tetragonal Au4SiSe4 (321) surface [I-42m], from the bulk band edges; ML-r²SCAN+rVV10; IP 5.75 eV
amorphous SiO2/HfO2 with an oxide layer of 75% Sr and 25% Ta; ML-r2SCAN (remark: a learned potential made the glass; this method failed a lab check; the HfO2 is largely crystalline); Vt shift -0.932 V
monoclinic LaPaGe2O8 [P2/m]; ML-r²SCANh; predicted Eg 4.20 eV
amorphous Si35Al19Se46; ML-r²SCAN with HSE06's shift (remark: a learned potential made the glass; this method failed a lab check); predicted Tauc gap energy ET 2.11 eV
cubic MgYIrZn [F-43m]; ML-r2SCAN; shear modulus μ 34.9 GPa
1L ZrNCl/TiC(100) interface; ML-r²SCAN+rVV10 with HSE06 band edges (remark: this method failed a lab check); n-type Schottky barrier height 0.20 eV
PrFeB [P4/nmm]; ML-r2SCAN; bulk modulus B0 58 GPa
amorphous P41Hf38Y21 oxide; ML-r²SCAN with HSE06's shift (remark: a learned potential made the glass; this method failed a lab check); predicted Tauc gap energy ET 6.20 eV
Ba2CaTe3 [P-3m1], Nd on Ca's site, in the growth that favours it most; ML-r²SCAN+rVV10 with HSE06 band edges (remark: further charges may be stable); defect formation energy E^f for a mid-gap Fermi level -0.85 eV
orthorhombic Lu2Se2S (012) surface [Fddd], from the bulk band edges; ML-r2SCAN; IP 5.65 eV
amorphous Hf43Y29La16Si12 oxide; ML-r²SCAN+rVV10 (remark: a learned potential made the glass); gravimetric density 6.93 g/cm3
cubic LaB3O6 [Pa-3]; ML-r2SCAN; predicted Eg 5.57 eV
rhombohedral Sc4Al2MoO12 [R-3]; ML-r2SCAN; mean κ_lat at 300 K with no phonon–isotope scattering (r2SCAN phonon BTE) 6.9 W/m-K
cubic Ga2O [Pn-3m]; ML-r2SCAN; enthalpy of formation -0.81 eV per atom
tetragonal GeP2 [P4_32_12]; ML-r²SCAN, quasi-harmonic to first order; mean linear thermal expansion coefficient at 300 K from r2SCAN 7.3 ppm/K
a-SiO2/a-HfO2 (oxide layer: 75% La + 25% Nd); ML-r2SCAN (remark: a learned potential made the glass; this method failed a lab check; the HfO2 is largely crystalline); Vt shift -0.631 V
Zr3In/InP(110); ML-r²SCAN with HSE06 band edges (remark: this method failed a lab check); n-type Schottky barrier height 0.26 eV
Au3Cu/CdSe(000-1); ML-r2SCAN; interfacial energy γ 0.62 J/m²
film of cubic Pt(110) on tetragonal BaTe3(100); ML-r²SCAN+rVV10 with HSE06 band edges (remark: this method failed a lab check); n-type Schottky barrier height 0.98 eV
Mg2La/BAs(001); ML-r²SCAN with HSE06 band edges (remark: this method failed a lab check); n-type Schottky barrier height 1.13 eV
orthorhombic Sb2AsTe3 [Immm]; ML-r²SCAN+rVV10; plasma frequency 7.35 eV
tetragonal Sc2TiAl9 [P4/mmm]; ML-r2SCAN; plasma frequency 4.86 eV
orthorhombic LiHF2 (101) surface [Pnnm], from the bulk band edges; ML-HSE06; IP 10.42 eV
orthorhombic ordered W0.5Mo0.5S2 [Amm2], Nb_{Mo}, in the growth environment that most promotes this defect; ML-r²SCAN+rVV10 with HSE06 band edges (remark: further charges may be stable); defect formation energy E^f for a mid-gap Fermi level -0.43 eV
HfCo2Be2 [I4/mmm], (112) surface; an ML model of the study of adsorption in HSE06 (starting from r²SCAN's structures); ΔE_S* (HSE06) -2.67 eV
cubic Cu3MoSe4 [P-43m], F_{Se}; ML-HSE06 (remark: further charges may be stable); (+/0) level relative to the valence band maximum 0.41 eV
monoclinic ordered CuGeAs0.5P1.5 [C2]; ML-r2SCAN (remark: without LO-TO splitting); highest-frequency Γ mode without LO–TO splitting 366 cm⁻¹
hexagonal CaLaRu2Sb2 [P6_3/mmc]; ML-r2SCAN; plasma frequency 3.35 eV
RhSi(001)/CuPd(110) interface; ML-r²SCAN+rVV10 (remark: this method failed a lab check); interfacial work of separation 3.34 J/m²
Ca7Fe3Si14Ir8Pt4 [P4/mmm], (113) surface; ML-RPBE; *OH adsorption energy ΔE from RPBE -1.12 eV
rhombohedral Na3BeZn2I9 [R-3m]; ML-HSE06; predicted Eg 3.68 eV
orthorhombic KIBr2 [Pnma]; ML-HSE06; predicted Eg 3.02 eV